ML-r2SCAN+rVV10 with HSE06 band edges predicts that the boron interstitial in Li2SnSe3 (Cc) (in the growth that favours it most) (remark: further charges may be stable) has a defect formation enthalpy with the Fermi energy at midgap of 2.58 eV.
ML-r2SCAN with HSE06 band edges predicts that carbon substituting for oxygen in BaGa2Ge2O8 (P21/c) (in the growth that favours it most) (remark: further charges may be stable) has a defect formation enthalpy with the Fermi energy at midgap of 4.24 eV.
ML-r2SCAN with HSE06 band edges gives Ga on Ti's site in BaTiF6 (R-3m) (in the growth that favours it most) (remark: further charges may be stable) a defect formation enthalpy with the Fermi energy at midgap of -0.07 eV.
ML-r2SCAN+rVV10 with HSE06 band edges gives N on Te's site in WTe2 (P63/mmc) (in the growth that favours it most) (remark: further charges may be stable) a defect formation enthalpy with the Fermi energy at midgap of 1.39 eV.
ML-r2SCAN+rVV10 with HSE06 band edges predicts that samarium substituting for manganese in Mn2PF (P21/c) (in the growth that favours it most) (remark: further charges may be stable) has a defect formation enthalpy with the Fermi energy at midgap of 1.86 eV.
an ML model of the study of a defect (r2SCAN, against HSE06's band edges) gives the hydrogen interstitial in BP (P63mc) (remark: further charges may be stable) a defect formation energy E_f (E_F at midgap, most favorable chemical potentials) of 3.34 eV.
ML-r2SCAN with HSE06 band edges gives a sulfur antisite on the aluminum site in Tm3Al2SiAg3S7 (Amm2) (in the growth that favours it most) (remark: further charges may be stable) a defect formation enthalpy with the Fermi energy at midgap of 2.87 eV.
an ML model of the study of a defect (r2SCAN, against HSE06's band edges) predicts that the hydrogen interstitial in Bi2O2Te (I4/mmm) (remark: further charges may be stable) has a defect formation energy E_f (E_F at midgap, most favorable chemical potentials) of 1.24 eV.
ML-r2SCAN+rVV10 with HSE06 band edges predicts that an antimony antisite on the phosphorus site in Al4SbP3 (P-43m) (in the growth that favours it most) (remark: further charges may be stable) has a defect formation enthalpy with the Fermi energy at midgap of 0.14 eV.
ML-r2SCAN with HSE06 band edges predicts that La on Hf's site in Hf2TiS6 (C2/m) (in the growth that favours it most) (remark: further charges may be stable) has a defect formation enthalpy with the Fermi energy at midgap of 1.66 eV.
ML-r2SCAN with HSE06 band edges predicts that Mg on Ga's site in In3GaO6 (Pnma) (in the growth that favours it most) (remark: further charges may be stable) has a defect formation enthalpy with the Fermi energy at midgap of 1.50 eV.
ML-r2SCAN with HSE06 band edges predicts that sulfur substituting for fluorine in SrTaF7 (P21/m) (in the growth that favours it most) (remark: further charges may be stable) has a defect formation enthalpy with the Fermi energy at midgap of 2.27 eV.
ML-r2SCAN with HSE06 band edges gives a thorium self-interstitial in BaThN2 (P4/nmm) (in the growth that favours it most) (remark: further charges may be stable) a defect formation enthalpy with the Fermi energy at midgap of 2.70 eV.
an ML model of the study of a defect (r2SCAN+rVV10, against HSE06's band edges) gives Ta on W's site in WSe2 (P63/mmc) (remark: further charges may be stable) a defect formation energy E_f (E_F at midgap, most favorable chemical potentials) of -0.46 eV.
ML-r2SCAN+rVV10 with HSE06 band edges predicts that the hydrogen interstitial in ScSb3Te6 (R-3m) (in the growth that favours it most) (remark: further charges may be stable) has a defect formation enthalpy with the Fermi energy at midgap of 1.69 eV.
ML-r2SCAN+rVV10 with HSE06 band edges gives Er on Au's site in K5AuP2 (P63/mmc) (in the growth that favours it most) (remark: further charges may be stable) a defect formation enthalpy with the Fermi energy at midgap of 3.14 eV.
ML-r2SCAN+rVV10 with HSE06 band edges gives Li on Cd's site in Cd2TeSe (P-4m2) (in the growth that favours it most) (remark: further charges may be stable) a defect formation enthalpy with the Fermi energy at midgap of 0.40 eV.
ML-r2SCAN with HSE06 band edges gives chlorine substituting for oxygen in YCdAsO (P4/nmm) (in the growth that favours it most) (remark: further charges may be stable) a defect formation enthalpy with the Fermi energy at midgap of 1.93 eV.
ML-r2SCAN with HSE06 band edges gives P vacancy in Mg2GeSiP4 (I-4) (in the growth that favours it most) (remark: further charges may be stable) a defect formation enthalpy with the Fermi energy at midgap of 2.54 eV.
an ML model of the study of a defect (r2SCAN, against HSE06's band edges) gives fluorine substituting for oxygen in Na2PtO2 (Immm) (remark: further charges may be stable) a defect formation energy E_f (E_F at midgap, most favorable chemical potentials) of 2.53 eV.
an ML model of the study of a defect (r2SCAN, against HSE06's band edges) gives the zinc interstitial in CoAs3 (Im-3) (remark: further charges may be stable) a defect formation energy E_f (E_F at midgap, most favorable chemical potentials) of 2.07 eV.
an ML model of the study of a defect (r2SCAN, against HSE06's band edges) predicts that antimony substituting for tungsten in WO3 (Pbcm) (remark: further charges may be stable) has a defect formation energy E_f (E_F at midgap, most favorable chemical potentials) of 1.09 eV.
ML-r2SCAN with HSE06 band edges gives lithium substituting for calcium in CaGeO3 (R3c) (in the growth that favours it most) (remark: further charges may be stable) a defect formation enthalpy with the Fermi energy at midgap of 0.98 eV.
ML-r2SCAN+rVV10 with HSE06 band edges predicts that Pb on S's site in CaGdCuSe2S (P1) (in the growth that favours it most) (remark: further charges may be stable) has a defect formation enthalpy with the Fermi energy at midgap of 3.48 eV.
ML-r2SCAN with HSE06 band edges gives gadolinium substituting for calcium in CaH2 (Pnma) (in the growth that favours it most) (remark: further charges may be stable) a defect formation enthalpy with the Fermi energy at midgap of -0.85 eV.
ML-r2SCAN with HSE06 band edges gives F on Na's site in RbNaInF5 (C2/c) (in the growth that favours it most) (remark: further charges may be stable) a defect formation enthalpy with the Fermi energy at midgap of 0.90 eV.
an ML model of the study of a defect (r2SCAN, against HSE06's band edges) predicts that nitrogen substituting for oxygen in ScTaO4 (I-4m2) (remark: further charges may be stable) has a defect formation energy E_f (E_F at midgap, most favorable chemical potentials) of 2.23 eV.
ML-r2SCAN with HSE06 band edges predicts that germanium substituting for phosphorus in FeP2 (Pnnm) (in the growth that favours it most) (remark: further charges may be stable) has a defect formation enthalpy with the Fermi energy at midgap of 1.11 eV.
ML-r2SCAN with HSE06 band edges predicts that Ir on O's site in CaBi2O4 (C2/c) (in the growth that favours it most) (remark: further charges may be stable) has a defect formation enthalpy with the Fermi energy at midgap of 3.67 eV.
ML-r2SCAN with HSE06 band edges predicts that a bismuth-site vacancy in SrCdBi2IBrO4 (I4mm) (in the growth that favours it most) (remark: further charges may be stable) has a defect formation enthalpy with the Fermi energy at midgap of 3.25 eV.
ML-r2SCAN with HSE06 band edges gives nickel substituting for platinum in Ca8PtGe15O40 (P2) (in the growth that favours it most) (remark: further charges may be stable) a defect formation enthalpy with the Fermi energy at midgap of 0.71 eV.
ML-r2SCAN with HSE06 band edges gives sulfur substituting for oxygen in In2SiO5 (Pnnm) (in the growth that favours it most) (remark: further charges may be stable) a defect formation enthalpy with the Fermi energy at midgap of 1.23 eV.